Within an ML model of a dielectric-dependent hybrid+SOC, β-Al0.5In0.25Ga1.25O3/β-Al1.5In0.5O3 on β-Al0.75In0.25GaO3(010) (remark: this method failed a lab check) is found to have a barrier height for electrons going from the first layer to the second layer of 0.58 eV.